# Output of a DFT surrogate for possibly hypothetical materials (not calculations)

[ML-r²SCAN and HSE06] Ti2NbIn18O36 [P1, No. 1]: low-frequency dielectric constant = 19.3